Compound & Space group & Method & Remark & Result \\
\hline
tetragonal In3AgTeP2S(110) slab & P-4m2, No. 115 & ML-r2SCAN & - & specific surface energy 0.49 J/m^2 \\
triclinic ordered CdSn0.5Ge0.5As0.125P1.875 & P1, No. 1 & ML-HSEsol & without LO-TO splitting & highest Γ-point phonon frequency 382 cm⁻¹ \\
tetragonal C9H8N4 & P42/n, No. 86 & ML-HSE06 & - & predicted energy gap 6.07 eV \\
orthorhombic In2Mg2Sb3 & Cmmm, No. 65 & ML-r2SCAN+rVV10 & - & Drude plasma frequency 4.44 eV \\
tetragonal La3Ga7Cu2Te15 & I4/mcm, No. 140 & ML-HSE06 & - & predicted energy gap 0.74 eV \\
PtSi contact on c-BN(001) & - & ML-r2SCAN with HSE06 band edges & this method failed a lab check & ΦBn 3.06 eV \\
tetragonal Ru2TiNb(110) slab & P4/mmm, No. 123 & ML-r2SCAN & - & vacuum work function 4.47 eV \\
trigonal Ba6As3Br2Cl(01-12) slab & P-3m1, No. 164 & ML-r2SCAN+rVV10 & - & E_vac − E_VBM 3.18 eV \\
amorphous Fe58Mn19Sn14Mo9 & - & ML-r2SCAN & a learned potential made the glass; the modulus is about 15% above a fully relaxed glass's & elastic modulus (E) 112 GPa \\
cubic Pb2Nb2O7 & Fd-3m, No. 227 & ML-HSE06 & - & predicted energy gap 2.08 eV \\
Al2O3-ZrO2-MgO glass (molar ratio 66.7:25:8.3) & - & ML-r2SCAN & a learned potential made the glass & static relative permittivity 10.7 \\
tetragonal HfPt2Ag & I4/mmm, No. 139 & ML-r2SCAN, quasi-harmonic to first order & - & mean linear thermal expansion coefficient at room temperature from r2SCAN 9.8 ×10⁻⁶ K⁻¹ \\